crystal  symmetry  method  electron effective mass [mₑ]
AsCa$_3$LiO$_6$  Cc, No. 9  ML-r²SCAN  0.61
Ca$_3$Co$_2$O$_{14}$Si$_4$  Cm, No. 8  ML-r2SCAN+U  30
FO$_{12}$Sc$_3$Se$_4$  P6$_3$, No. 173  ML-r²SCAN  9.7
Ag$_2$GeInNO$_3$  Pmn2$_1$, No. 31  ML-r²SCAN  0.240
BrH$_{15}$O$_2$Te$_{15}$  P-1, No. 2  ML-r2SCAN+rVV10  0.74
Ba$_3$Ca$_9$Mo$_4$O$_{24}$  P2$_1$2$_1$2$_1$, No. 19  ML-r²SCAN  6.7
Br$_2$Cl$_4$Rb$_2$Ti  I4/mmm, No. 139  ML-r2SCAN+rVV10  2.9
Mn$_2$OS  Pnma, No. 62  ML-r²SCAN  1.21
AgMg$_2$Na$_2$P$_3$  P6$_3$/mmc, No. 194  ML-r²SCAN  0.36
Rb12BaCo4Pb7F36  P-3m1  ML-r2SCAN+U  10.1
Tm2Tc2O7  Fd-3m  ML-r²SCAN  1.69
Fe2Re4O11  C2/c  ML-r²SCAN  5.6